ML estimates for real and hypothetical materials

Calculations on SrBiO2F (space group P21/m) with ML-r2SCAN meta-GGA yield a shear wave velocity of 1.76 km s⁻¹.
With ML-r2SCAN meta-GGA, we obtain for rhombohedral CaNb2ScO6 (space group R3, no. 146) a shear wave velocity of 3.72 km s⁻¹.